Surrogate-model predictions

| compound | theory | remark | result |
|---|---|---|---|
| TiH2 (101) grown on K2Te (110) | ML-predicted r2SCAN+rVV10 | this method failed a lab check: work of separation | ideal work of separation (W_sep) 0.5 J/m² |
| P4/mbm Ta3B2(100) on P-6m2 NbN(10-10) | ML-predicted r2SCAN+rVV10 | - | ideal work of separation (W_sep) 3.7 J/m² |
| Al (111) bonded to LiTaO3 (11−20) (lithium niobate structure) | ML-predicted r2SCAN+rVV10 | this method failed a lab check: a work of adhesion's change between two substrates | separation work 1.4 J/m² |
| Sn2S3 (001) grown on Cu2HgSiTe4 (110) | ML-predicted r2SCAN+rVV10 | - | ideal work of separation (W_sep) 0.3 J/m² |